Rough figures, taken from calculations and perturbed at random

We ran approximate HSE06 on Sb on Si's site next to a vacancy of Si in SiGe, ordered as zinc blende (the real alloy is random) (remark: Sb_Si–v_Si(0) can rearrange into a lower defect; Sb_Si–v_Si(-1) can rearrange into a lower defect; Sb_Si–v_Si can rearrange into a lower defect) and found that its position of the 0/-1 level above the VBM is 0.44 eV.
When one F atom in place of a host O atom paired with the Al vacancy at nearest-neighbour distance in α-Al2O3 is calculated with approximate HSE06, the ε(-1/-2) above the valence band maximum is 1.46 eV.
When Al on the Ge site paired with Si substituting for Ge in quartz-type GeO2 is calculated with approximate HSE06, the energy of the 0/-1 transition above the valence band top is 1.26 eV.
We ran approximate HSE06 on the C_O substitutional defect directly beside substitutional C on the O site in polar orthorhombic HfO2 (remark: C_O–C_O(+4) may not be converged; a level of C_O–C_O may be missing) and found that its E(+4/+2) − E_VBM is 2.36 eV.
When the Mg_Cu-Zn_Cu pair in cuprite (Cu2O) is calculated with approximate HSE06 (remark: the host may rearrange around Mg_Cu–Zn_Cu(0); the host may rearrange around Mg_Cu–Zn_Cu(-1); at or just beyond a band edge in HSE06), the transition level above valence band (0/-1) is 1.31 eV.
We ran approximate HSE06 on Mg on the B site paired with a vacancy on the N site in cubic BN and found that its ε(-1/-2) referenced to the valence band edge is 6.62 eV.
We ran approximate HSE06 on a complex of the V_O defect and substitutional Ge on the Y site at nearest-neighbour separation in cubic Y2O3 and found that its transition level above valence band (-1/-2) is 4.91 eV.
When phosphorus in place of one carbon atom beside a P_C substitution in diamond is calculated with approximate HSE06 (remark: P_C–P_C(0) has rearranged away from the named sites; the host may rearrange around P_C–P_C(0); P_C–P_C(-1) has rearranged away from the named sites; the host may rearrange around P_C–P_C(-1)), the ε(0/-1) − E_V is 3.91 eV.
We ran approximate HSE06 on Se on S's site next to a vacancy of Mo in 2H-MoS2 (P63/mmc) and found that its location of ε(0/-1) above the valence band edge is -0.16 eV.
When Sc at a Mg site paired with an extra, interstitial H atom in rock-salt MgO is calculated with approximate HSE06, the +2/0 level relative to the VBM is 3.77 eV.
We ran approximate HSE06 on a complex of arsenic substituting for silicon and chlorine substituting for carbon in 4H-SiC and found that its +2/+1 thermodynamic level (from VBM) is 2.21 eV.
We ran approximate HSE06 on In on Ge's site next to a vacancy of Ge in alpha-Ge and found that its ε(-1/-2) above the valence band maximum is 0.31 eV.
We ran approximate HSE06 on a C_O substitution paired with a H atom at an interstitial site in monoclinic ZrO2 and found that its (+3/+1) level measured from the valence band maximum is 2.73 eV.
We ran approximate HSE06 on the Be-on-Ga substitution paired with substitutional Be on the Ga site at nearest-neighbour distance in β-Ga2O3 (remark: the host may rearrange around Be_Ga–Be_Ga(+1)) and found that its ε(+1/0) referenced to the valence band edge is 1.63 eV.
We ran approximate HSE06 on one N atom in place of a host O atom and Na on the Zn sublattice side by side in zincite (ZnO) (remark: N_O–Na_Zn(+4) may not be converged) and found that its E(+4/+2) − E_VBM is 0.43 eV.
When the V_Sb-H_i pair in zinc-blende GaSb (F-43m) is calculated with approximate HSE06 (remark: v_Sb–H_i(-1) can rearrange into a lower defect; v_Sb–H_i can rearrange into a lower defect), the thermodynamic 0/-1 level above the valence band is 1.37 eV.